Surrogate-model predictions

Calculations on Cu incorporated on the Hf sublattice complexed with Si incorporated on the Hf sublattice in baddeleyite-type hafnium oxide with surrogate DFT-HSE06 yield an E_bind ((Cu_Hf-Si_Hf)′′′ formed from Cu_Hf′′′ + Si_Hf^{×}, isolated defects minus complex) of 1.02 eV.